Surrogate-model predictions

According to estimated r²SCAN+rVV10, α2-Ti3Al(0001) on a fluorite-type NiSi2(111) substrate has a work of separation of 3.48 J m-2. At the estimated r²SCAN+rVV10 level, B2 VTc(111) on a tetragonal HfO2(100) substrate (remark: this method failed a lab check: work of separation) shows a work of separation of 2.59 J m-2.